Estimates from a network trained on simulations for real and hypothetical materials

We ran ML-HSE06 on Pt on As's site in In7AlAs8 (F-43m) (remark: further charges may be stable) and found that its (0/-1) charge transition level above the VBM is 0.59 eV.

When the point defect V_P in SnBeCa₃As₂P₂ (P1̄) is calculated with ML-DD-RSH-CAM (remark: further charges may be stable), the (0/-1) charge transition level above the VBM is 1.05 eV.

We ran ML-DD-RSH-CAM on the point defect Ni_Ca in Al₂Ca₃P₄ (C2/c) (remark: further charges may be stable) and found that its (0/-1) charge transition level above the VBM is 1.04 eV.

When the point defect N_O in yttrium aluminium monoclinic (Y₄Al₂O₉) (P2₁/c) is calculated with ML-HSE06 (remark: further charges may be stable), the (0/-1) charge transition level above the VBM is 2.44 eV.

When the point defect C_O in Hg₂GeO₄ (Fddd) is calculated with ML-HSE06 (remark: further charges may be stable), the (0/-1) charge transition level above the VBM is 2.17 eV.

When the point defect V_O in Y₂CaSi₃O₁₀ (P1̄) is calculated with ML-HSE06 (remark: further charges may be stable), the (0/-1) charge transition level above the VBM is 6.57 eV.

We ran ML-HSE06 on F on Se's site in La2OSe2 (Cmc21) (remark: further charges may be stable) and found that its (0/-1) charge transition level above the VBM is 2.91 eV.

When the point defect Li_Mg in ordered Mg₀.₅Zn₀.₅Se (Pna2₁) is calculated with ML-r2SCAN+rVV10 with HSE06 band edges (remark: further charges may be stable), the (0/-1) charge transition level above the VBM is 0.61 eV.

We ran ML-HSE06 on the point defect Zn_Cu in CuErS₂ (Pnma) (remark: further charges may be stable; 4f levels left out) and found that its (0/-1) charge transition level above the VBM is 2.55 eV.

We ran ML-HSE06 on Ag on Gd's site in Gd3Cr2MoBr3O12 (Pnma) (remark: further charges may be stable) and found that its (0/-1) charge transition level above the VBM is 0.53 eV.

When the point defect Mg_Ga in gallium mononitride (GaN) (F4̄3m) is calculated with ML-r2SCAN with HSE06 band edges (remark: further charges may be stable), the (0/-1) charge transition level above the VBM is 0.31 eV.

We ran ML-HSE06 on the point defect Fe_Ti in titanium pyroarsenate (TiAs₂O₇) (C2/c) (remark: further charges may be stable) and found that its (0/-1) charge transition level above the VBM is 1.25 eV.

We ran ML-r2SCAN with HSE06 band edges on O vacancy in CaVO3F (Pnma) (remark: further charges may be stable) and found that its (0/-1) charge transition level above the VBM is 3.90 eV.

We ran ML-HSE06 on the point defect O_N in WMg₃N₄ (Pmn2₁) (remark: further charges may be stable) and found that its (0/-1) charge transition level above the VBM is 4.10 eV.

When the point defect C_As in ZnBeGe₂As₄ (I4̄) is calculated with ML-r2SCAN with HSE06 band edges (remark: further charges may be stable), the (0/-1) charge transition level above the VBM is 0.01 eV.

We ran ML-r2SCAN+rVV10 with HSE06 band edges on the point defect P_S in PtNiZn₃Mg₉S₁₄ (C2) (remark: further charges may be stable) and found that its (0/-1) charge transition level above the VBM is 1.05 eV.